Surrogate-model predictions

| formula | method | remark | result |
|---|---|---|---|
| P63/mmc Ti3AlC2(0001) on I41/amd YSi2(103) | estimated r2SCAN+rVV10 | - | ideal work of separation (W_sep) 3.46 J m-2 |
| Ag3Sn(100) deposited on Pd3Te2(010) | estimated r2SCAN+rVV10 | - | ideal work of separation (W_sep) 1.7 J m-2 |
| niobium monoboride (111) deposited on zinc fluoride (101) | estimated r2SCAN+rVV10 | this method failed a lab check: work of separation | ideal work of separation (W_sep) 1.76 J m-2 |
| P4/mmm CoPt(001) on C2/m CuAl(001) | estimated r2SCAN+rVV10 | - | ideal work of separation (W_sep) 3.87 J m-2 |
| Cmcm LaRh(010) on Pnnm RuAs2(010) | estimated r2SCAN+rVV10 | this method failed a lab check: work of separation | ideal work of separation (W_sep) 2.09 J m-2 |
| tetragonal hafnium oxide (101) deposited on yttrium orthovanadate (100) | estimated r2SCAN+rVV10 | - | ideal work of separation (W_sep) 1.4 J m-2 |
| niobium(111) deposited on bcc tungsten(111) | estimated r2SCAN+rVV10 | - | ideal work of separation (W_sep) 7.49 J m-2 |
| potassium manganese fluoride (111) deposited on magnesium bromide (0001) | estimated r2SCAN+rVV10 | - | ideal work of separation (W_sep) 0.19 J m-2 |
| HfIr3(111) deposited on Hf2Ge(112) | estimated r2SCAN+rVV10 | - | ideal work of separation (W_sep) 4.67 J m-2 |
| Fm-3m NaCl(100) on P4/nmm LaSF(001) | estimated r2SCAN+rVV10 | - | ideal work of separation (W_sep) 0.7 J m-2 |
| tantalum monoboride (010) deposited on Ca3SiO(001) | estimated r2SCAN+rVV10 | this method failed a lab check: work of separation | ideal work of separation (W_sep) 1.6 J m-2 |
| C2/m Ni3Sn4(001) on Pm-3m UO3(100) | estimated r2SCAN+rVV10 | this method failed a lab check: work of separation | ideal work of separation (W_sep) 0.94 J m-2 |
| P63/mmc NiSb(10-11) on P6/mmm LaGa2(10-11) | estimated r2SCAN+rVV10 | - | ideal work of separation (W_sep) 2.19 J m-2 |
| interface between tungsten(110) and fluorite-type cadmium fluoride (111) | estimated r2SCAN+rVV10 | this method failed a lab check: a work of adhesion's change between two substrates | separation work 1.38 J m-2 |
| zirconium tritelluride (10-1) deposited on Ru5Si3(110) | estimated r2SCAN+rVV10 | - | ideal work of separation (W_sep) 2.6 J m-2 |
| osmium(10-11) deposited on CZTS(100) | estimated r2SCAN+rVV10 | this method failed a lab check: work of separation | ideal work of separation (W_sep) 2.55 J m-2 |